Surrogate-model predictions

At the surrogate r²SCAN+rVV10 level, bismuth metasilicate (110) (Cmc21) on top of lanthanum aluminate (01-12) (R-3c) shows an ideal work of separation of 1.61 J m-2.
At the surrogate r²SCAN+rVV10 level, potassium tantalate (110) (Pm-3m) on top of gallium arsenide (110) (F-43m) shows an ideal work of separation of 1.08 J m-2.
According to surrogate r²SCAN+rVV10, P63/mmc Co(10-11) on Pm-3m YPt3(110) has an ideal work of separation of 3.86 J m-2.
According to surrogate r²SCAN+rVV10, P6222 NbGe2(10-10) on Fm-3m VH2(111) has an ideal work of separation of 2.13 J m-2.
At the surrogate r²SCAN+rVV10 level, niobium monoboride (001) (Cmcm) on top of AgScO2(0001) (R-3m) (remark: this method failed a lab check: work of separation) shows an ideal work of separation of 2.35 J m-2.
According to surrogate r²SCAN+rVV10, SrNb4O6(001) (P4/mmm) on top of indium phosphide (100) (F-43m) (remark: this method failed a lab check: work of separation) has an ideal work of separation of 1.34 J m-2.
At the surrogate r²SCAN+rVV10 level, YPd3(111) (Pm-3m) on top of gallium oxide (0001) (R-3c) (remark: this method failed a lab check: work of separation) shows an ideal work of separation of 2 J m-2.
At the surrogate r²SCAN+rVV10 level, Sn(100) on CaF2(110) (fluorite structure) (remark: this method failed a lab check: a work of adhesion's change between two substrates) shows an ideal work of separation of 0.35 J m-2.